# A fitted model's guesses for known or invented materials (not first-principles results)

| Formula | Symmetry | Theory | Predicted band gap [eV] |
|---|---|---|---|
| La5Pd2Ga3 | Cmcm | ML-DFT-r2SCAN | 0.0 |
| CoMg5 | P4/mmm | ML-DFT-r2SCAN | 0.0 |